Compound, Symmetry, System, Method, Remark, Result
monoclinic S₅Sb₂, C2/c, -, ML-r2SCAN+rVV10, -, mean electron effective mass 0.60 m_e
Ru, P63/mmc, dilute Sb solute, ML-r²SCAN, -, heat of solution from its element 1.01 eV
Sm3Mn18Ga3Ge20, I-4m2, -, "ML-r2SCAN+rVV10, from the Fermi surface", -, mean plasma frequency 1.53 eV
hexagonal SScSe₂, P6₃/mmc, -, ML-HSE06, -, predicted band gap 0.00 eV
amorphous Nb56Ti44 oxide, -, -, ML-r2SCAN+rVV10, a learned potential made the glass, density 4.22 g/cm³
AlSb₀.₈₇₅As₀.₁₂₅/Ga₀.₇₅Al₀.₂₅Sb heterojunction (substrate: GaSb(001)), -, -, ML-HSE06+SOC, this method failed a lab check, electron barrier from the first layer into the second -0.20 eV
HoFeGe2, Cmcm, -, ML-PBEsol, -, phonon-limited resistivity at 300 K 52 μΩ cm
tetragonal Cr₃Ir₄, I4/mmm, -, ML-PBEsol, -, phonon-limited resistivity at 300 K 23.2 μΩ cm
tetragonal GeSnTe, P4/nmm, -, ML-PBEsol, -, phonon-limited resistivity at 300 K 32.7 μΩ cm
orthorhombic GaLaO₆SrTi, Cmc2₁, -, ML-HSE06, -, electronic permittivity 4.49
Ca₀.₅Sr₀.₅HfO₃/PbTi₀.₂₅Hf₀.₇₅O₃ heterojunction (substrate: SrTiO₃(001)), -, -, an ML model of a dielectric-dependent hybrid+SOC, this method failed a lab check, electron barrier from the first layer into the second -2.07 eV
orthorhombic CsRbSe₃, Cmc2₁, "neutral Se vacancy, Se-rich conditions", ML-r2SCAN+rVV10, -, formation energy 0.73 eV
La2TiNbO3N3, P-1, -, ML-r2SCAN and HSE06, -, static dielectric constant 74
orthorhombic H₃NO₃TeZn, Pna2₁, -, ML-r2SCAN and r2SCAN+rVV10, -, electronic permittivity 3.24
cubic CoSi(100) covered by cubic ZnS(110), -, -, ML-r2SCAN+rVV10, this method failed a lab check, work of separation 1.07 J/m²
Cd(0001) in contact with layered boron nitride-type BN(0001), -, -, ML-r2SCAN+rVV10 with HSE06 band edges, -, electron barrier 2.69 eV
Tb3Y21Al4In7Ga, I-4m2, (105) surface, ML-r²SCAN, -, work function 3.40 eV
rhombohedral Rh₇Y₂, R3̄m, "Y/Rh site exchange, charge: 0", ML-r²SCAN, -, energy to exchange two nearby atoms 2.01 eV
orthorhombic Li₂O₂Pd, Immm, F-for-O substitution, ML-HSE06, further charges may be stable, transition level above valence band (+1/0) 1.72 eV
Ba3In4Si2Ag8Rh, P-43m, -, ML-r²SCAN, -, plasma frequency 3.54 eV
hexagonal AgCoO₂(101̄0) contacted by A15 Nb₃Te(110), -, -, ML-r2SCAN+rVV10 with HSE06 band edges, this method failed a lab check, electron barrier 1.06 eV
Zn3Al12Ge, P4/mmm, -, ML-r²SCAN, -, shear modulus 28.8 GPa
amorphous Ca₃₀S₂₇Te₄₃, -, -, ML-r2SCAN+rVV10, a learned potential made the glass, density 4.35 g/cm³
Ag₃In/AlAs(001) Schottky junction, -, -, ML-r2SCAN with HSE06 band edges, this method failed a lab check, electron barrier 1.11 eV